A fitted model's guesses for known or invented materials

## Fe3Mo2O9 in P21, (001) surface
ML-r²SCAN+rVV10 results
IP: 5.14 eV

## Ti(OH)4 in Fdd2, (100) surface
ML-r²SCAN+U+rVV10 results
IP: 7.27 eV